Machine-learning estimates, not calculations

| formula | theory | work of separation W<sub>sep</sub> [J/m^2] |
|---|---|---|
| Ca<sub>2</sub>Ge (001) [Pnma] on Mg<sub>2</sub>PN<sub>3</sub> (100) [Cmc2<sub>1</sub>] | ML-estimated r²SCAN+rVV10 | 1.02 |
| Cu (110) [Fm-3m] on Nb<sub>3</sub>Pt (100) [Pm-3n] | ML-estimated r²SCAN+rVV10 | 3.86 |
| P42/mnm MgF2(100) on Pnma GeS(100) | ML-estimated r²SCAN+rVV10 | 0.28 |
| CuRhO<sub>2</sub> (10-11) [R-3m] on SrN<sub>6</sub> (001) [Fddd] | ML-estimated r²SCAN+rVV10 | 1.09 |